Estimates from a network trained on simulations for materials that may not exist (not calculations)

Nb₄FeC₂ (No. 63), (100)-oriented surface; ML-DFT (r2SCAN); γ_surf: 2.92 J/m^2